In3PtSn3 [C2/m] / ML-r2SCAN meta-GGA / Drude plasma energy ħΩ_p 5.01 eV
ScZr2Rh3 [P4/mmm] / ML-r2SCAN meta-GGA / Drude plasma energy ħΩ_p 5.48 eV
OsZn$_{3}$Ti$_{14}$Hf$_{7}$ [P$\bar{1}$] / ML-r2SCAN meta-GGA / Drude plasma energy ħΩ_p 1.66 eV
La3PtIn3Si2 [P-62m] / ML-r2SCAN meta-GGA / Drude plasma energy ħΩ_p 2.69 eV
Pd$_{4}$Tb$_{3}$P$_{4}$ [Immm] / ML-r2SCAN meta-GGA / Drude plasma energy ħΩ_p 2.72 eV
TiHfCuIn [P4mm] / ML-r2SCAN meta-GGA / Drude plasma energy ħΩ_p 3.39 eV
Au8SnAl2 [C2/m] / ML-r2SCAN meta-GGA / Drude plasma energy ħΩ_p 5.79 eV
Ga$_{3}$Mo$_{4}$La$_{2}$O$_{3}$ [C2/c] / ML-r2SCAN meta-GGA / Drude plasma energy ħΩ_p 1.99 eV
NiCo$_{2}$Ga$_{2}$Ti$_{2}$Mg [P4mm] / ML-r2SCAN meta-GGA / Drude plasma energy ħΩ_p 2.50 eV
PdZrMg [P4/nmm] / ML-r2SCAN meta-GGA / Drude plasma energy ħΩ_p 4.42 eV
ZrY$_{2}$P$_{3}$ [I4/mmm] / ML-r²SCAN+rVV10 / Drude plasma energy ħΩ_p 4.34 eV
PdBa [Fm$\bar{3}$m] / ML-r2SCAN meta-GGA / Drude plasma energy ħΩ_p 1.82 eV
AlPtFe [Pnma] / ML-r2SCAN meta-GGA / Drude plasma energy ħΩ_p 4.66 eV
CaGe$_{3}$ [R$\bar{3}$m] / ML-r2SCAN meta-GGA / Drude plasma energy ħΩ_p 4.51 eV
Ge16Hf12Sn [Cm] / ML-r2SCAN meta-GGA / Drude plasma energy ħΩ_p 2.97 eV
Cu$_{2}$Sc$_{5}$Sb [I4/mcm] / ML-r2SCAN meta-GGA / Drude plasma energy ħΩ_p 1.92 eV
GaZnAu$_{6}$Ba$_{2}$ [R$\bar{3}$m] / ML-r2SCAN meta-GGA / Drude plasma energy ħΩ_p 3.97 eV
CoYCa [C2/m] / ML-r2SCAN meta-GGA / Drude plasma energy ħΩ_p 1.84 eV
In$_{4}$Sc$_{4}$La$_{5}$ [I4/m] / ML-r2SCAN meta-GGA / Drude plasma energy ħΩ_p 1.56 eV
BPd$_{8}$Au$_{2}$ [C2/m] / ML-r2SCAN meta-GGA / Drude plasma energy ħΩ_p 4.22 eV
BiHg$_{23}$La$_{6}$ [Fm$\bar{3}$m] / ML-r2SCAN meta-GGA / Drude plasma energy ħΩ_p 3.14 eV
Ga$_{4}$Pt$_{2}$Sc$_{3}$ [C2/m] / ML-r2SCAN meta-GGA / Drude plasma energy ħΩ_p 3.35 eV
HfTi$_{2}$N$_{3}$ [I$\bar{4}$2d] / ML-r2SCAN meta-GGA / plasma energy ħω_p (r2SCAN) 6.48 eV
CuTa$_{7}$Ca$_{2}$Se$_{6}$S$_{9}$ [I4mm] / ML-r2SCAN meta-GGA / Drude plasma energy ħΩ_p 1.97 eV
Te$_{9}$Zr$_{4}$Al$_{11}$ [Cmmm] / ML-r2SCAN meta-GGA / Drude plasma energy ħΩ_p 2.49 eV
Hf$_{3}$C$_{2}$O [Immm] / ML-r²SCAN, from the Fermi surface / mean plasma frequency 5.99 eV
La3HfAs5 [P63/mcm] / ML-r2SCAN meta-GGA / Drude plasma energy ħΩ_p 3.38 eV
Hf3Zr9In2Ga6 [Cmcm] / ML-r2SCAN meta-GGA / Drude plasma energy ħΩ_p 2.28 eV
Ru$_{2}$SnCo$_{5}$InMg$_{6}$ [Fd$\bar{3}$m] / ML-r2SCAN meta-GGA / Drude plasma energy ħΩ_p 2.41 eV
MnCuLa$_{2}$ [Pmn2$_{1}$] / ML-r2SCAN meta-GGA / Drude plasma energy ħΩ_p 1.96 eV
GaPa$_{2}$CaP$_{3}$ [P2$_{1}$/c] / ML-r2SCAN meta-GGA / Drude plasma energy ħΩ_p 1.47 eV
CaPtSb [P-6m2] / ML-r2SCAN meta-GGA / Drude plasma energy ħΩ_p 5.11 eV